ML estimates for possibly hypothetical materials

ML-r²SCAN+rVV10 run on C₁₄H₁₂N₄PbS₂ in Pc finished: bulk elastic modulus = 14.4 GPa
ML-r²SCAN run on La₇HfSc₂N₄O₅ in P4/mmm finished: bulk elastic modulus = 136 GPa